A fitted model's guesses for possibly hypothetical materials:

At the ML-HSE06 level, Hf6Ta2Cr12Si9C10 [I-4m2, no. 119] shows an estimated energy band gap of 0.0 eV.
At the ML-r2SCAN+rVV10 level, the calcium rhodium hydride Ca2RhH5 [I4mm, no. 107] shows a K0 of 57 GPa.
At the ML-r2SCAN with HSE06 band edges level, CaMg2 on GaN(000-1) (remark: this method failed a lab check) shows a Schottky barrier Φn of 0.6 eV.
At the ML-r2SCAN+U level, FeCrPoO6 [P-1, no. 2] (remark: without LO-TO splitting) shows a highest optical phonon frequency at Γ of 722 cm-1.